Estimates, from a fitted model

Table. ML-estimated energy gap [eV].
Lu₂Sn₂Te₇ = 0.45
CsYS₂ = 3.89
Li₂GeGa₂Se₆ [Fdd2] = 2.64
Ag₀.₂₅Li₀.₇₅AlO₂ = 5.09
Sr(CoS₂)₂ = 0.75
Zn₀.₉₇Mg₀.₀₃P₂ = 2.06
K₃.₉₅Tl₀.₀₅PbSe₃ = 1.92
EuSnCoS4 = 1.57
Sm(InS₂)₃ = 1.11
NaZnPSe₄ = 2.49
Cl₆O₇ = 4.17
Zn₀.₆₇Hg₀.₃₃Se = 1.22
Rb₃Cr₀.₇₅Rh₀.₂₅O₆H₆ = 2.72
Ca₂.₉₇Sr₀.₀₃VN₃ = 1.29
NaLaSiO4 = 6.62
CaSn₀.₉Pb₀.₁O₃ = 4.08
KAsP₄O₁₂ [C2/c] = 5.40
SnNb₂Se₆ = 0.74
Y₀.₈Sb₀.₂Cu₃Se₃ = 1.02
Na₂Cd(SnS₃)₂ = 2.61
Rb₃Si₀.₆Ge₀.₄PSe₇ = 2.06
In0.5Ga0.5Sb0.24As0.76 = 0.54
ScAgMo3O8 = 1.35
SnB2O3H2 = 4.04
K0.05Li0.95TiCu3Te4 = 1.35
Tl₂FeSnTe₄ = 0.49
Tm₂W₂.₉₉Mo₀.₀₁O₁₂ = 3.77
RbCaAlHgSe4 = 2.47
Cs₂TiPbI₂Br₆ = 1.68
Ag2SnHgO4 [Pc] = 1.65
Bi₁₂AsO₂₀ = 3.07
CsHo9(Cd2S9)2 = 2.46